Estimated by a model fitted to DFT

| formula | method | remark | separation work [J/m2] |
|---|---|---|---|
| Ni3C(01-12) [R-3c]/CeO2(111) [Fm-3m] junction | surrogate r2SCAN+rVV10 | this method failed a lab check: work of separation | 2.02 |
| Re(0001) [P63/mmc]/Sc2Te3(001) [Fddd] junction | surrogate r2SCAN+rVV10 | this method failed a lab check: work of separation | 1.54 |